ML estimates for materials that may not exist.

compound & symmetry & system & theory & remark & result \\
\hline
amorphous Ni65Ta35 oxynitride with 33% N & - & - & ML-r2SCAN+rVV10 & a learned potential made the glass & Young's modulus (Y) 117 GPa \\
bilayer Ta2Pd3Te5 & - & - & ML-r2SCAN+rVV10 & this method failed a lab check & work of separation 0.35 J/m2 \\
Rb2MnCr2O6 & C2/m & - & ML-r2SCAN+U & - & hole eff. mass 6 m₀ \\
ZrZn on AlN(0001) & - & - & ML-r2SCAN with HSE06 band edges & this method failed a lab check & Schottky barrier to the conduction band 2.6 eV \\
F-43m CdS(110) on Fm-3m RbBr(100) & - & - & ML-r2SCAN+rVV10 & this method failed a lab check & work of separation 0.3 J/m2 \\
Tl3Ti10 & P3m1 & - & ML-r2SCAN & - & average linear thermal expansivity at T = 300 K 10 ×10⁻⁶ K⁻¹ \\
Y3Ni gate electrode on a-HfO2 & - & - & ML-r2SCAN & a learned potential made the glass & unrelaxed work of separation 3.7 J/m2 \\
SnAg2Se2S & Cmc2_1 & Se-site N (N(Se)) & ML-r2SCAN+rVV10 with HSE06 band edges & further charges may be stable & (-1/0) defect level above the top of the valence band 0.4 eV \\
amorphous 54.9SiO2–22La2O3–12.2TiO2–11MgO (mol%) & - & - & an ML model of a learned potential & - & ρ_mass 4.2 g/cc \\
AgIn on amorphous HfSiO4 & - & - & ML-r2SCAN & a learned potential made the glass; this method failed a lab check & Φm,eff 4.2 eV \\
single-layer HfSe2/Cu(110) & - & - & ML-r2SCAN+rVV10 with HSE06 band edges & this method failed a lab check & Schottky barrier to the conduction band 0.2 eV \\
Mn5B2 & C2/c & - & ML-r2SCAN+rVV10 & - & shear modulus of elasticity 114 GPa \\
Pm-3m LaZn(110) on P63mc ZnS(10-10) & - & - & ML-r2SCAN+rVV10 & this method failed a lab check & work of separation 1.6 J/m2 \\
Zn3TeSe4O2 & Pnma & - & ML-HSE06 & - & electronic part of the relative permittivity (εel) 6.3 \\
ZnO(0001) covered by Pt3Pb & - & - & ML-r2SCAN & - & energy per unit interface area 0.8 J/m2 \\
CdSrBaSbP & Cmc2_1 & - & ML-r2SCAN+rVV10 & - & hole eff. mass 0.4 m₀ \\
Cd5HgS6 & C2/m & neutral S vacancy defect (Vac(S)), S-rich & ML-r2SCAN & - & energy of formation 1.5 eV \\
F-43m AlP(100) on I4_1/amd Zr9S2(110) & - & - & ML-r2SCAN+rVV10 & this method failed a lab check & work of separation 3.5 J/m2 \\
amorphous 70SnO2–26ZrO2–4SrO (mol%) & - & - & ML-r2SCAN with HSE06's shift & a learned potential made the glass; this method failed a lab check & estimated Tauc gap 3.2 eV \\
In5Sr6As8P & Pbcn & - & ML-r2SCAN+rVV10 & - & bulk modulus B0 47 GPa \\
MgInBO4 & Pnma & - & ML-HSE06 & - & estimated band gap 4.9 eV \\
TiSi on 4H-SiC(0001) & - & - & ML-r2SCAN with HSE06 band edges & this method failed a lab check & Schottky barrier to the conduction band 1.2 eV \\
Fm-3m Cu(110)/P-4m2 CdZnTe2(100) [zincblende (110)] & - & - & ML-r2SCAN+rVV10 with HSE06 band edges & this method failed a lab check & Schottky barrier to the conduction band 0.7 eV \\
amorphous 35.1Al2O3–59.5HfO2–5.4SrO (mol%) & - & - & ML-r2SCAN+rVV10 & a learned potential made the glass & Young's modulus (Y) 147 GPa \\